Neither calculated nor measured, every value below is a machine-learned model's estimate of what the named method would find. Some random noise has been added.

Note that the surrogate HSE06 binding energy of the added interstitial for diamond-cubic Ge (Fd3̄m, no. 227) containing an extra Au atom between lattice sites attached to the dopant-decorated vacancy Al3V (remark: all defects neutral) is about 4.7 eV.
The surrogate HSE06 E_bind (neutral pair from neutral constituents, > 0 is attractive) for interstitial C next to interstitial Ta in zinc-blende SiGe (F-43m, an ordered alloy) is 1.4 eV.
The table lists the surrogate HSE06 incremental interstitial binding energy for a vacancy with four Te on neighbouring lattice sites in Si with the Nb_i defect attached (remark: all defects neutral) as -0.26 eV.
For a pair made of F replacing Si and Y replacing Ge in zinc blende SiGe (ordered alloy structure), surrogate HSE06 gives the E_bind (neutral pair from neutral constituents, energy cost of separating the pair) as 4.3 eV.
Q: What is the surrogate HSE06 total binding energy (energy released on assembling the neutral cluster from isolated neutral defects) for the dopant-decorated vacancy BiZnV in Ge (germanium)? A: 2.6 eV.
Question: For Ti at a substitutional site paired with the Pd interstitial (Ti(Si)–Pd(i)) in diamond cubic silicon (Fd-3m, No. 227), what is the binding energy (positive if they attract) (between neutral defects) in surrogate HSE06? Answer: 2.15 eV.
Using surrogate HSE06, we find that the trap binding energy (last interstitial only, all species neutral, positive if trapped) for Na at an interstitial site attached to a vacancy decorated with two S on adjacent substitutional sites in Si is about 2.9 eV.
Result for a nearest-neighbor Sn_Ge–F_Si pair in zinc-blende Si0.5Ge0.5 (atomically ordered alloy), surrogate HSE06 level, binding energy for neutral pair from neutral constituents (> 0 is attractive): 1.05 eV.
The value we adopt for the surrogate HSE06 overall binding energy of a vacant site bordered by three Mg and one Al in substitutional positions in α-Ge (remark: all defects neutral) is 3.6 eV.
Within surrogate HSE06, the interstitial-to-cluster binding energy for one Nb atom in an interstitial position added to a monovacancy with two In substituted in its first shell in Ge (germanium) (remark: all defects neutral) comes to 2.1 eV.
